Estimates for ideal, clean interfaces

Calculations on RuAl(110) in contact with N-terminated Ta2N(0001) with estimated r2SCAN+rVV10 (remark: this method has passed no lab check, and failed one on pairs that react) yield a work of separation W_sep of 2.86 J/m2.
Calculations on I4/mmm In(101) on P4/nmm BaHCl(101) with estimated r2SCAN+rVV10 (remark: this method failed a lab check: work of separation) yield a work of separation W_sep of 0.45 J/m2.
With estimated r2SCAN+rVV10, we obtain for monoclinic AlGa3N4(010) [wurtzite (11-20)] on an orthorhombic perovskite NaMgF3(010) substrate a work of separation W_sep of 1.6 J/m2.
With estimated r2SCAN+rVV10, we obtain for Cmcm NiB(010) on Fm-3m Pb(100) a work of separation W_sep of 1.7 J/m2.
With estimated r2SCAN+rVV10, we obtain for cubic NbO(100) on a hexagonal NbN(10-12) substrate a work of separation W_sep of 4.72 J/m2.
Calculations on Tl(0001) in contact with NbN(001) with estimated r2SCAN+rVV10 (remark: this method has passed no lab check, and failed one on pairs that react) yield a work of separation W_sep of 1.05 J/m2.
Calculations on L12 VIr3(111) on a monoclinic Nb6C5(021) substrate with estimated r2SCAN+rVV10 yield a work of separation W_sep of 4.03 J/m2.
With estimated r2SCAN+rVV10, we obtain for P6/mmm LaGa2(0001) on Fm-3m Th(111) a work of separation W_sep of 2.7 J/m2.
With estimated r2SCAN+rVV10, we obtain for tetragonal Ta5Si3(101) on a cubic YB6(111) substrate a work of separation W_sep of 3.35 J/m2.
Calculations on tetragonal YSi2(001) on an antifluorite Ir2P(100) substrate with estimated r2SCAN+rVV10 yield a work of separation W_sep of 6.89 J/m2.
With estimated r2SCAN+rVV10, we obtain for P-3m1 HfTe2(0001) on F-43m GaP(111)B (remark: this method failed a lab check: work of separation) a work of separation W_sep of 0.45 J/m2.
Calculations on hexagonal Ti2AlC(0001) on a hexagonal SrAg5(0001) substrate with estimated r2SCAN+rVV10 yield a work of separation W_sep of 3.04 J/m2.